# Estimates from a network trained on simulations

Calculations on URh₃Si [Pm-3m] with ML-DFT-r2SCAN yield a plasma frequency of 2.27 eV.

Calculations on Sr₂Zn₁₅Ga₂ [R-3m] with ML-DFT-r2SCAN yield a plasma frequency of 4.34 eV.

Calculations on Ba₆ZnGa₄Sn₃ [Immm] with ML-DFT-r2SCAN yield a plasma frequency of 1.87 eV.

With ML-r2SCAN+rVV10, we obtain for Ho₄In₃ [P-3] a plasma frequency of 2.08 eV.

With ML-DFT-r2SCAN, we obtain for TmZr2 [P63/mmc] a plasma frequency of 2.90 eV.

With ML-DFT-r2SCAN, we obtain for PbRh₃BP [Cmcm] a plasma frequency of 3.13 eV.

Calculations on Hf₂SiN₄ [Pmma] with ML-DFT-r2SCAN yield a plasma frequency of 1.81 eV.

Calculations on MgIrSb₂ [P2₁/m] with ML-r2SCAN+rVV10 yield a plasma frequency of 3.72 eV.

With ML-DFT-r2SCAN, we obtain for AgMg₅S₆ [C2/m] a plasma frequency of 1.53 eV.

With ML-DFT-r2SCAN, we obtain for BaAg₂In₆ [P4/mmm] a plasma frequency of 5.67 eV.

Calculations on AgNi₄InSe₈ [F-43m] with ML-DFT-r2SCAN yield a plasma frequency of 2.17 eV.

With ML-DFT-r2SCAN, we obtain for Ta₂Cu₃B₄Pt [C2/c] a plasma frequency of 3.53 eV.

With ML-DFT-r2SCAN, we obtain for Sc₄Cu₂S [C2/m] a plasma frequency of 2.67 eV.

With ML-DFT-r2SCAN, we obtain for Tm2Cu2Te [P4/mbm] a plasma frequency of 3.16 eV.

Calculations on Ta₃V₃PdPt₃ [R3m] with ML-DFT-r2SCAN yield a plasma frequency of 2.24 eV.

With ML-DFT-r2SCAN, we obtain for Y₂Cr₃Mg [P6₃/mmc] a plasma frequency of 1.93 eV.

Calculations on PdPt4BiGe [P4/mmm] with ML-DFT-r2SCAN yield a plasma frequency of 4.67 eV.

Calculations on Zr₃Sc₂Ti₃Au₄ [Pmm2] with ML-DFT-r2SCAN yield a plasma frequency of 2.12 eV.

Calculations on La₂PdAl₆ [P-3m1] with ML-DFT-r2SCAN yield a plasma frequency of 3.59 eV.

Calculations on Nb₈Si₂N₃O [Cmcm] with ML-DFT-r2SCAN yield a plasma frequency of 3.26 eV.

Calculations on Ca₆RuPt₅ [Cmmm] with ML-DFT-r2SCAN yield a plasma frequency of 4.08 eV.

Calculations on ZnCu₆BiSbAs₂ [P1] with ML-r2SCAN+rVV10 yield a plasma frequency of 3.84 eV.

Calculations on TiGa₁₀Te₆Au₁₆ [Pbca] with ML-DFT-r2SCAN yield a plasma frequency of 2.95 eV.

With ML-DFT-r2SCAN, we obtain for BaSrZnP₃Pd₇ [Fddd] a plasma frequency of 3.02 eV.